formula; functional; remark; hole barrier from Ba0.5Ca0.5ZrO3 into SrHfO3 [eV]
Ba0.5Ca0.5ZrO3/SrHfO3 on SrSnO3(001); an ML model of a dielectric-dependent hybrid+SOC; this method failed a lab check; 0.01